Neural-network predictions for possibly hypothetical materials (not calculations).

Compound	Symmetry	System	Method	Remark	Result
Hg4BeSe5	I-4, No. 82	Cu interstitial defect	an ML model of the study of a defect (r2SCAN+rVV10, against HSE06's band edges)	further charges may be stable	defect formation enthalpy at mid-gap EF under the growth conditions most favourable to the defect 0.26 eV
Ag3Al5	Cm, No. 8	(010) face	ML-RPBE	-	energy of carbon adsorption with the revised Perdew–Burke–Ernzerhof (RPBE) functional 2.95 eV
CaCo2O3(O2)	Pmmn, No. 59	-	ML-r2SCAN+U	without LO-TO splitting	highest phonon wavenumber at q = 0 (without LO–TO splitting) 757 cm-1
Li2CdSnS4	P2_1, No. 4	-	ML-r2SCANh	-	static relative permittivity 7.3